Estimates, from a fitted model

For each compound: ML-estimated Debye temperature [K]; ML-estimated bulk modulus [GPa]
vanadium digermanide (VGe2), 492 135
Rh2LaP2, 356 140
PbAs2, 180 43.7
OsPt13O6, 230 242
Ta0.98Nb0.02Fe1.23Te3, 183 35.9
HfBrNCl2, 157 20.8
Ba3Ta2CuO9, 366 139
AgMn4Ce, 262 82
DyCu3Nb2, 266 126
La3ZrAs5 [No. 193], 269 80
MgLi6Bi6, 148 31.8
Al2Ti2O7, 680 155
Mn5Si0.53P0.47B2, 585 167
Li2Ta4Ti4Ir2O9, 390 197
Cu4MgZr, 357 114
Cu20Hf3Ge6, 307 135